Estimates for ideal, clean interfaces

compound & method & ideal work of separation [J/m2] \\
\hline
LaMg(100) [Pm-3m] grown on HoMg(100) [Pm-3m] & ML-r2SCAN+rVV10 & 1.7 \\